compound  symmetry  case  method  remark  result
KCuO<sub>2</sub>(110) on Ag<sub>2</sub>MoO<sub>4</sub>(111)  -  -  ML-r²SCAN+rVV10  this method failed a lab check  work of separation 0.79 J/m2
crystalline MoTa on amorphous Al2O3  -  -  ML-DFT (r2SCAN)  a learned potential made the glass; this method failed a lab check  effective metal work function 4.15 eV
Zr<sub>4</sub>Ti<sub>6</sub>NiRh<sub>4</sub>  P-31m  -  ML-DFT (PBEsol)  -  predicted energy gap 0.00 eV
amorphous Sn58Al42 oxynitride with 46% N  -  -  ML-r²SCAN+rVV10  a learned potential made the glass  formation energy per atom (E<sub>form</sub>) -1.51 eV atom⁻¹
CaGa<sub>2</sub>O(BO<sub>3</sub>)<sub>2</sub>  R-3c  (01-18)-oriented surface, from the bulk band edges  ML-DFT (r2SCAN)  -  E<sub>vac</sub> − E<sub>VBM</sub> 7.55 eV
ordered Sc<sub>0.125</sub>Al<sub>0.875</sub>N  Cm  N antisite on the Al site, Δμ at the growth limit of lowest defect ΔH<sub>f</sub>  ML-r²SCAN with HSE06 band edges  further charges may be stable  E<sub>form</sub> (E<sub>F</sub> at midgap) 8.01 eV
Er2Sc6Te8Se3O  P6222  Fe on Sc's site  ML-hybrid DFT (HSE06)  further charges may be stable; 4f levels left out  (0/1-) level relative to the valence band maximum 0.15 eV
RbZnNbO<sub>4</sub>  Imma  single Zn ↔ Rb site swap, charge: 0  ML-DFT (r2SCAN)  -  site-exchange energy for two neighboring atoms 2.43 eV
PbAs<sub>2</sub>O<sub>6</sub>  P-31m  temperature: 300  ML-DFT (r2SCAN)  -  isotopically pure average lattice thermal conductivity at 300 K (r2SCAN, BTE) 8.0 W/mK
film of Ti<sub>3</sub>Pt on amorphous Al<sub>2</sub>O<sub>3</sub>  -  -  ML-DFT (r2SCAN)  a learned potential made the glass  work of separation with slabs frozen at the interface geometry 3.38 J/m2
HgGaAlGeAs<sub>4</sub>  I-4  -  ML-hybrid DFT (HSE06)  -  predicted energy gap 0.85 eV
Y<sub>2</sub>AgCuO<sub>4</sub>  P-6m2  -  ML-DFT (r2SCAN)  without LO-TO splitting  highest optical phonon frequency at Γ 692 cm⁻¹
Pb<sub>3</sub>TeO<sub>4</sub>I<sub>2</sub>  Cc  -  ML-DFT (r2SCAN)  -  formation energy per atom -1.10 eV atom⁻¹
PdCoO<sub>2</sub>(01-15) deposited on Ca<sub>3</sub>AsN(100)  -  -  ML-r²SCAN+rVV10 with HSE06 band edges  this method failed a lab check  Schottky barrier to the conduction band 1.38 eV
Ta(110) on a ZrSi(111) (FeB type) substrate  -  -  ML-r²SCAN+rVV10  this method failed a lab check  work of separation 3.96 J/m2
CsSbSe2  P-1  -  ML-G0W0 with spin-orbit coupling  -  predicted energy gap 2.64 eV